Crystal & Symmetry & System & Theory & VBM depth below vacuum [eV] \\
\hline
tetragonal MgN₂(001) surface & I4/mmm, #139 & - & ML-r2SCAN meta-GGA & 3.82 \\
Cs2SnBr6 & Fm-3m & (110) surface & ML-r2SCAN meta-GGA & 6.96 \\